Estimates, from a fitted model

# ML-estimated P-wave velocity [km·s⁻¹]; ML-estimated thermal conductivity [W/(m K)]; ML-estimated volume modulus [GPa]; ML-estimated highest zone-centre phonon frequency [cm⁻¹]; ML-estimated average volume per atom [Å³]
Ru3Mn3As2P is 5.6 6.9 143 377 14.3
Sm2C3O6 is 5.2 2.44 84 1637 12.7
Ge0.98Bi0.02Te is 3.27 1.78 36.5 136 27
Fe3C0.9S0.1 is 6.0 9.5 177 680 10.0
Ir0.3Ru0.7 (space group Fm-3m, cubic) is 6.1 95 322 237 13.7
F2 is 2.49 2.33 4.01 1108 15.2
InCu0.56Ag0.44Te2 (space group I-42d, tetragonal) is 3.39 1.90 38.3 179 31
Mg2Si0.49Ge0.5Bi0.0092Sb0.0008 (space group Fm-3m, cubic) is 6.7 3.63 54 286 22
MgSeO4 is 5.8 5.2 62 976 12.0
FeMnP0.22Si0.78 is 6.5 7.9 140 450 11.7
Zn11CaAs8 is 4.31 1.80 64 238 20